# A fitted model's guesses for known or invented materials (not calculations)

Within ML-r2SCAN meta-GGA, the Bi_Y–Y_Bi double antisite in YBiO3 (R3c, No. 161) (charge: 0) is found to have an energy to exchange two nearby atoms of 0.9 eV.

The Mn_Ta–Ta_Mn double antisite in Ta4Mn2C (Fd-3m, No. 227) (charge: 0) was studied in ML-r2SCAN meta-GGA, where its energy to exchange two nearby atoms equals 1.0 eV.

Within ML-r2SCAN meta-GGA, Pd and In on each other's sites in Sr2PdIn3 (P3m1) (charge: 0) is found to have an energy to exchange two nearby atoms of 0.7 eV.

The Pb_Si–Si_Pb double antisite in PbSi2O6 (C2/m, No. 12) (charge: 0) was studied in ML-r2SCAN meta-GGA, where its energy to exchange two nearby atoms equals 3.6 eV.

Within ML-r2SCAN meta-GGA, the Sn_Ti–Ti_Sn double antisite in Ti10Sn6N (P-31m, No. 162) (charge: 0) is found to have an energy to exchange two nearby atoms of 2.9 eV.

Within ML-r2SCAN meta-GGA, a single V ↔ H site swap in V21C20H (C2/m, No. 12) (charge: 0) is found to have an energy to exchange two nearby atoms of 2.5 eV.

The Zn_Pd–Pd_Zn double antisite in LaPd2Zn2 (P4/nmm, No. 129) (charge: 0) was studied in ML-r2SCAN meta-GGA, where its energy to exchange two nearby atoms equals 0.5 eV.

Al and Ni on each other's sites in NiAl3 (I4/mmm) (charge: 0) was studied in ML-r2SCAN meta-GGA, where its energy to exchange two nearby atoms equals 1.5 eV.

The Co_F–F_Co double antisite in ScCo2F (Pmma, No. 51) (charge: 0) was studied in ML-r2SCAN meta-GGA, where its energy to exchange two nearby atoms equals 2.0 eV.

The Ga_Sn–Sn_Ga double antisite in Ni6GaSn (P-6m2, No. 187) (charge: 0) was studied in ML-r2SCAN meta-GGA, where its energy to exchange two nearby atoms equals 0.0 eV.

The Sn_Sr–Sr_Sn double antisite in Sr3Al2Sn4 (C2/m, No. 12) (charge: 0) was studied in ML-r2SCAN meta-GGA, where its energy to exchange two nearby atoms equals 2.6 eV.

The Pm_S–S_Pm double antisite in PmS2 (P21/c, No. 14) (charge: 0) was studied in ML-r2SCAN meta-GGA, where its energy to exchange two nearby atoms equals 6.8 eV.

The La_S–S_La double antisite in LaOS (Cmce, No. 64) (charge: 0) was studied in ML-r2SCAN meta-GGA, where its energy to exchange two nearby atoms equals 7.2 eV.

Within ML-r2SCAN meta-GGA, the Sn_Mn–Mn_Sn double antisite in Mn5Sn7 (I4mm, No. 107) (charge: 0) is found to have an energy to exchange two nearby atoms of 1.0 eV.

Within ML-r2SCAN+U, Mn and Ta on each other's sites in Ca3MnTa2O9 (P-3m1) (charge: 0) is found to have an energy to exchange two nearby atoms of 0.6 eV.

Within ML-r2SCAN meta-GGA, the Rh_Sr–Sr_Rh double antisite in Sr6RhN (C2/m, No. 12) (charge: 0) is found to have an energy to exchange two nearby atoms of 3.6 eV.

Al and Pt on each other's sites in PtAl (Cmcm) (charge: 0) was studied in ML-r2SCAN meta-GGA, where its energy to exchange two nearby atoms equals 2.8 eV.

Within ML-r2SCAN meta-GGA, the S_Th–Th_S double antisite in SrSm2ThV4S13 (Pnma, No. 62) (charge: 0) is found to have an energy to exchange two nearby atoms of 4.8 eV.

The Pd_Sn–Sn_Pd double antisite in PdSn (P63/mmc, No. 194) (charge: 0) was studied in ML-r2SCAN meta-GGA, where its energy to exchange two nearby atoms equals 2.4 eV.

Within ML-r2SCAN+U, the Cr_Mn–Mn_Cr double antisite in Ca2MnCrO6 (P-1, No. 2) (charge: 0) is found to have an energy to exchange two nearby atoms of -0.1 eV.

The W_Mo–Mo_W double antisite in VWMoCr (F-43m, No. 216) (charge: 0) was studied in ML-r2SCAN meta-GGA, where its energy to exchange two nearby atoms equals -0.1 eV.

Ti and C on each other's sites in Ti3Zn3C (Fd-3m) (charge: 0) was studied in ML-r2SCAN meta-GGA, where its energy to exchange two nearby atoms equals 6.2 eV.

Within ML-r2SCAN meta-GGA, the Ac_Th–Th_Ac double antisite in AcThN3 (R-3c, No. 167) (charge: 0) is found to have an energy to exchange two nearby atoms of 1.1 eV.

The Bi_Ni–Ni_Bi double antisite in BiNi2BN2O10 (P21/m, No. 11) (charge: 0) was studied in ML-r2SCAN+U, where its energy to exchange two nearby atoms equals 2.2 eV.